<!-- palladium gold selenide (PdAuSe2) (#141) ML-estimated c lattice parameter: 4.754 Å -->
SrFPbSbS3 is known to have a room-temperature ML-estimated thermal conductivity of 0.0075 W/(cm K).